Every entry in this file is a machine-learned estimate of what the listed functional would return, not a calculated or measured result. Some random noise has been added.

For W substituting for Sc in the first coordination shell of the Fe interstitial in Sc2O3 (Ia-3), the ML-estimated HSE06 pair stabilization energy (energy saved by combining two neutral defects into a neutral complex) is 1.16 eV.
Note on a defect pair in monolayer WSe2 with the Si_Se substitutional defect next to the O-on-Se substitution: neutral binding energy (referenced to the two isolated neutral defects, positive if pairing is favoured) with ML-estimated HSE06 is about -0.28 eV.
Modelling the nearest-neighbour pair of the N_i defect and the P_O substitutional defect in In2O3 (Ia-3) with ML-estimated HSE06, one finds that the neutral-pair binding energy (positive when the pair is more stable than its separate neutral parts) is 2.82 eV.
At the ML-estimated HSE06 level, the binding energy (cost of moving the two defects far apart, all species neutral) for one Fe atom in an interstitial position with an extra F atom between lattice sites as its nearest neighbour in TiO2 (I41/amd) is about 3.2 eV.
ML-estimated HSE06 | the 1NN complex of vanadium substituting for Al with N at a site normally held by O in LaAlO3 (R-3c) | binding energy (energy released when two neutral defects form a neutral pair) | 4.32 eV
The pair stabilization energy (energy saved by combining two neutral defects into a neutral complex) that ML-estimated HSE06 assigns to Si3N4 containing Mn at an interstitial site and an extra Mn atom between lattice sites as nearest neighbours is 1.2 eV.
The ML-estimated HSE06 data give the neutral-pair binding energy (positive when the pair is more stable than its separate neutral parts) for F at a site normally held by O directly beside substitutional In on the Hf site in HfO2 (Pca21) as 5.40 eV.
Property: binding energy; system: a pair of adjacent defects in InP comprising the Mg_In substitutional defect and Pd at a site normally held by In (remark: all defects neutral); ML-estimated HSE06 value: 0.38 eV.
At the ML-estimated HSE06 level, the binding energy (neutral pair relative to its separate neutral parts, positive if bound) for the first-neighbour pair formed by a single Sc atom replacing Zn and the Na interstitial in zinc-blende ZnSe is 0.64 eV.
For a system consisting of the Ti_i defect in the first coordination shell of the Cl_O substitutional defect in La2O3 (P-3m1), the ML-estimated HSE06 binding energy (cost of moving the two defects far apart, all species neutral) is 0.1 eV.
The ML-estimated HSE06 number for the binding energy (cost of moving the two defects far apart, all species neutral) of a vacant O site and substitutional Bi on the Ce site on neighbouring sites in fluorite CeO2 is 1.1 eV.
The value we adopt for the ML-estimated HSE06 pair stabilization energy (energy saved by combining two neutral defects into a neutral complex) of interstitial Au with an interstitial Nb atom as its nearest neighbour in InGaAs2 is about 0.90 eV.
